Machine-learning estimates, not calculations

| Formula | Symmetry | Case | Theory | Result |
|---|---|---|---|---|
| monoclinic ZrO2 | P21/c | sulfur replacing an oxygen atom beside germanium at a zirconium site | ML-HSE06 | neutral complex dissociation energy 1.42 eV |
| Y3Al5O12 | - | interstitial Ca atom [+2], garnet | estimated r2SCAN | migration barrier 0.89 eV |